Estimated by a model fitted to DFT

surrogate HSE06 run on theta-Al2O3, Ga on Al's site next to Mo on Al's site finished: E_B (neutral) = -0.05 eV